Calculated results with some random noise added

cubic BN, vacancy of B next to interstitial H / approximate HSE06 / pair binding energy (v_B(0) + H_i(+1) → v_B–H_i(+1)): 3.75 eV
wurtzite GaN (space group P63mc), Al atom occupying a Ga site next to substitutional C on the N sublattice / approximate HSE06 / binding energy in the neutral charge state: -0.45 eV
zinc-blende ZnS, first-neighbour pair formed by Al substituting for Zn and the S monovacancy / approximate HSE06 / binding energy (positive if they attract) (Fermi level at mid-gap): -0.68 eV
β-Ga2O3, first-neighbour pair formed by Be on the Ga sublattice and a single Ga vacancy / approximate HSE06 (remark: Be_Ga–v_Ga(-4) may not be converged; Be_Ga–v_Ga can rearrange into a lower defect; v_Ga can rearrange into a lower defect) / binding energy (positive if they attract) (Be_Ga(-1) + v_Ga(-3) → Be_Ga–v_Ga(-4)): -0.95 eV
bixbyite In2O3, single F atom replacing O next to C on the O sublattice / approximate HSE06 (remark: the host may rearrange around C_O–F_O(+5); C_O–F_O(+5) may not be converged; C_O(+6) may not be converged) / binding energy evaluated at mid-gap: -1 eV
HfSiO4 (space group I41/amd), F_O-V_Hf pair / approximate HSE06 (remark: the host may rearrange around F_O–v_Hf(+1)) / energy lowering upon pairing, F_O(+1) + v_Hf(0) → F_O–v_Hf(+1): 1.38 eV
α-quartz SiO2, As_Si-B_Si complex / approximate HSE06 (remark: the host may rearrange around As_Si–B_Si(-2)) / binding energy (positive if they attract) (As_Si(-1) + B_Si(-1) → As_Si–B_Si(-2)): -0.02 eV
zinc-blende GaP, N atom occupying a P site paired with a Si_Ga substitution / approximate HSE06 / binding energy (positive if they attract) (between neutral defects): 0.27 eV
diamond-cubic Ge, In_Ge-Si_Ge complex / approximate HSE06 / defect-pair binding energy for In_Ge(-1) + Si_Ge(0) → In_Ge–Si_Ge(-1): 0.44 eV
monoclinic ZrO2, Ti on Zr's site next to interstitial O / approximate HSE06 / fixed-charge binding energy (q = +1): 0.69 eV
rhombohedral LaAlO3, Mg_Al-Mg_Al complex / approximate HSE06 / binding energy evaluated at mid-gap: -0.33 eV
β-Si3N4 (space group P63/m), C on Si's site next to interstitial O / approximate HSE06 (remark: C_Si–O_i(+2) can rearrange into a lower defect; C_Si–O_i can rearrange into a lower defect; the host may rearrange around C_Si–O_i(+2)) / defect-pair binding energy for C_Si(+1) + O_i(+1) → C_Si–O_i(+2): 1.03 eV
silicon, Zn_Si substitution beside gallium on the silicon site / approximate HSE06 / energy gain upon Ga_Si(-1) + Zn_Si(0) → Ga_Si–Zn_Si(-1): 0.73 eV
monoclinic HfO2, Sn substituting for Hf next to interstitial Cu / approximate HSE06 / binding energy (positive if they attract) (Sn_Hf(0) + Cu_i(+2) → Sn_Hf–Cu_i(+2)): 0.58 eV
alpha-Al2O3 (space group R-3c), Ca_Al-Y_Al pair / approximate HSE06 / binding energy (positive if they attract) (Fermi level at mid-gap): -0.05 eV
zinc-blende GaAs, B on Ga's site next to Cu on Ga's site / approximate HSE06 / binding energy (positive if they attract) (B_Ga(0) + Cu_Ga(-1) → B_Ga–Cu_Ga(-1)): 0.03 eV